Task: estimate the ML-r²SCAN result for Sn5Sb2As4 (C2/m).
Answer: Pugh's ductility index (B/G) 1.67

Q: What does ML-r2SCAN+rVV10 give for amorphous Ga0.1Si0.13Sb0.47Te0.3 (remark: a learned potential made the glass)?
A: The mean coordination number is 3.1.

Q: What does ML-r²SCAN give for Li2ZnThS4 (I-42m)?
A: The volume per atom is 20.3 A^3/atom.

Task: estimate the ML-r²SCAN result for YMn3Ir2Pd4Ru (P4/mmm).
Answer: Debye temperature T_D 335 K

Q: What does ML-r2SCAN with HSE06's shift give for amorphous 59.3TiO₂–34.9ZrO₂–5.8La₂O₃ (mol%) (remark: a learned potential made the glass; this method failed a lab check)?
A: The refractive index n at λ = 633 nm is 2.290.

Task: estimate the ML-r²SCAN result for Ti14Cr2C7N (P1).
Answer: stiffness matrix element C13 90 GPa

Task: estimate the ML-r²SCAN result for TiCu2Zn3 (P6_3/mmc).
Answer: imaginary part of the dielectric constant due to interband transitions at 1 eV 38.0

Q: What does ML-HSE06 give for BePbCr2O6 (Pna2_1)?
A: The μ_0M_s is 0.002 T.

Task: estimate the ML-r²SCAN result for Hf4Co5Ir (R32).
Answer: √⟨v_F²⟩ 2.43 ×10⁵ m/s

Task: estimate the ML-r2SCAN+rVV10 result for ZnAl2Se2S2 (C2).
Answer: E_coh per atom 4.00 eV/atom

Task: estimate the ML-r²SCAN result for AlRhS3 (P2_1/m) (T/K = 300).
Answer: lattice heat diffusivity 10.2 mm²/s

Task: estimate the ML-r2SCAN+U result for Y5Cr2O12 (Pmn21) (at 300 K).
Answer: C_v-weighted anharmonic phonon linewidth as % of frequency 2.47

Q: What does ML-r2SCAN+rVV10 give for CdZnTeSe (P3m1)?
A: The predicted direct gap E_g^dir is 0.87 eV.

Task: estimate the ML-r2SCAN+rVV10 and r2SCAN result for ScSbS4 (P2/m).
Answer: strongest infrared line wavenumber 213 cm^-1

Q: What does ML-r²SCAN give for Cu2MgSiSe3O (Cm)?
A: The absolute value of the hydrostatic piezoelectric charge coefficient is 1.73 pC/N.

Task: estimate the ML-r²SCAN result for Ba4SrGa3GeN5 (P2_1/m).
Answer: E_ZPE 41.0 meV/atom